Te0.61K0.29Lu0.07Na0.03O1.485 glass by ML-r²SCAN (remark: a learned potential made the glass) -> total dielectric constant (electronic + ionic) 13.9
Ag3CrF8 (C222) by ML-r2SCAN+U (remark: without LO-TO splitting) -> highest-frequency Γ mode without LO–TO splitting 552 cm^-1
Zn2Ta4Sc9Mg9 (Pm-3m, cubic) by ML-r²SCAN -> shear modulus of elasticity 34.1 GPa
BaLa2SnTe2 (Pmmn) by ML-r²SCAN -> shear modulus of elasticity 24.1 GPa
amorphous 98SiO<sub>2</sub>·2TiO<sub>2</sub> by ML-r2SCAN+rVV10 (remark: a learned potential made the glass) -> modulus of elasticity 67 GPa
AuIn2 (111)/single-layer ZrNCl by ML-r2SCAN+rVV10 with HSE06 band edges (remark: this method failed a lab check) -> n-type Schottky barrier 0.16 eV
Na2Sr2CdCuAs3 (P1) by ML-HSE06 -> predicted VBM–CBM gap 1.06 eV
Zn5Ir2Ni (I4/mmm, tetragonal) by ML-r²SCAN -> shear modulus of elasticity 70 GPa
HgLiRbSe2 (Cmme, orthorhombic) by ML-r2SCAN+rVV10 -> E_f -1.01 eV per atom
TiCa4As4(110) (P-43n, cubic) by ML-r2SCAN+rVV10 -> ionization potential 3.47 eV
As21Se40Te39 glass by ML-r2SCAN+rVV10 (remark: a learned potential made the glass) -> modulus of elasticity 16.5 GPa
R-3m KNdTe2(0001) on I41/amd LuVO4(100) by ML-r2SCAN+rVV10 (remark: this method failed a lab check) -> W_sep 0.34 J m-2
Fe2B3Se (Pm, monoclinic) by ML-r²SCAN -> shear modulus of elasticity 57 GPa
Ge11Se49Si7Te33 glass by an ML model of a learned potential -> density 4.42 g/cc
Mg3In2Se6 (R3), (10-14) surface by ML-RPBE -> ΔE_CO* (RPBE) -0.37 eV
film of Mg (0001) on δ-MoN-type MoN (10−11) by ML-r2SCAN+rVV10 (remark: this method failed a lab check) -> W_sep 2.41 J m-2
FePd2B (Pnma) by ML-r²SCAN -> shear modulus of elasticity 54 GPa
Li2Y3Sc3SiSnSe14 (P-1, triclinic) by ML-HSE06 -> optical permittivity ε_opt 6.64
AuTa48Ge15 (P1, triclinic) by ML-r²SCAN -> predicted VBM–CBM gap 0.00 eV
Ag6Cd3Mg8Ge5Se9S13 (P1, triclinic) by ML-r²SCAN -> optical permittivity ε_opt 5.88
Li2PbGeO4 (Pmn21), (230) surface, from the bulk band edges by ML-HSE06 -> ionization potential 6.44 eV
RhTe/Ge (111) metal-semiconductor junction by ML-r2SCAN with HSE06 band edges (remark: this method failed a lab check) -> n-type Schottky barrier 0.61 eV
VPtLaSe3 (P2_1/m, monoclinic) by ML-r²SCAN -> shear modulus of elasticity 29.8 GPa
Be3ZrAc4O11 (P2_1/c, monoclinic) by ML-r²SCAN -> orientation-averaged linear expansion coefficient α(300 K) 9.3 ppm/K